monoclinic YAgSrSe3 (P21/m); ML-r²SCAN; electron polaron mass 0.66 m_e
rhombohedral GeSb2S4 (R-3m); ML-r²SCAN+rVV10 and r²SCAN; electron polaron mass 0.303 m_e
triclinic SnCs2GeS4 (P-1); ML-r²SCAN; electron polaron mass 2.57 m_e
Ba3TiGe2O9 (P-3m1); ML-r²SCAN; electron polaron mass 0.71 m_e
orthorhombic yttrium oxytungstate (Pmn21); ML-r²SCAN; electron polaron mass 6.5 m_e
monoclinic KSiAs2O7F (P21); ML-r²SCAN; electron polaron mass 1.21 m_e
monoclinic Mg3P10Pd2 (C2/m); ML-r²SCAN; electron polaron mass 0.43 m_e
MgZn3Pt2O8 (Cmm2); ML-r²SCAN; electron polaron mass 1.06 m_e
Na6BeCl8 (Fm-3m); ML-r²SCAN; electron polaron mass 0.88 m_e
cubic Sc2BeS4 (Fd-3m); ML-r²SCAN+rVV10 and r²SCAN; electron polaron mass 0.44 m_e
triclinic Bi2Lu4O9 (P1); ML-r²SCAN; electron polaron mass 2.32 m_e
CrTiO2N (Cc); ML-r²SCAN; electron polaron mass 3.27 m_e